{"compound": "ZrTe5(010)/LaBi(100)", "method": "ML-r2SCAN+rVV10", "Φ(ZrTe5) − Φ(LaBi) [eV]": 0.74}
{"compound": "NdNiGe3", "space_group": "I4mm", "method": "ML-DFT-r2SCAN", "interband contribution to ε2 at 1 eV": 37.3}
{"compound": "Sr4SbNO", "space_group": "Cmcm", "system": "temp. 300 K", "method": "ML-r2SCAN+rVV10", "phonon thermal diffusivity [mm²/s]": 1.61}
{"compound": "double perovskite Ba2DyTaO6", "space_group": "I4/m", "system": "temp. 300 K", "method": "ML-DFT-r2SCAN", "thermal-conductivity-weighted median phonon lifetime [ps]": 1.07}
{"compound": "Y5Rh2", "space_group": "C2/c", "method": "ML-DFT-r2SCAN", "elastic constant C66 [GPa]": 22.3}
{"compound": "Y6WS2", "space_group": "P-62m", "method": "ML-r2SCAN+rVV10", "elastic constant C13 [GPa]": 49}
{"compound": "Al3Mo9Pt2Au16", "space_group": "Pm-3m", "method": "ML-DFT-r2SCAN", "λ_dip (reflectance) [nm]": 509}
{"compound": "Ca3Mg5F16", "space_group": "Pnma", "method": "ML-r2SCAN+rVV10 shifted to the HSE06 gap", "Δn (long-wavelength limit)": 0.0048}
{"compound": "Cr3Rh7", "space_group": "C2/m", "method": "ML-DFT-r2SCAN", "saturation magnetic polarisation Js [T]": 0.016}
{"compound": "Cu8Ge", "space_group": "I4/mmm", "method": "ML-DFT-r2SCAN", "elastic constant C66 [GPa]": 23.1}
{"compound": "Pr2Al4GaRu5", "space_group": "P21/m", "method": "ML-DFT-r2SCAN", "remark": "4f moments left out", "largest atomic magnetic moment [μ_B]": 0.388}
{"compound": "K3NbSe4", "space_group": "Pnma", "system": "tungsten-for-niobium substitution (WNb), in the growth regime where the defect forms most readily", "method": "ML-r2SCAN+rVV10 with HSE06 band edges", "remark": "further charges may be stable", "formation energy at the VBM for charge state -1 [eV]": 2.54}
{"compound": "Ag7In5", "space_group": "C2/m", "method": "ML-DFT-r2SCAN", "width of the hyperbolic region [eV]": 0.000}
{"compound": "Ba2Mg2B2TeO10", "space_group": "P1", "method": "ML-r2SCAN+U and HSE06", "magnitude of the hydrostatic piezoelectric coefficient dh [pC/N]": 1.73}
{"compound": "Gd6Cu3SiO8", "space_group": "R3m", "method": "ML-DFT-r2SCAN", "elastic constant C12 [GPa]": 83}
{"compound": "SrZrP2", "space_group": "R-3m", "method": "ML-DFT-r2SCAN", "minimum plasma frequency [eV]": 1.62}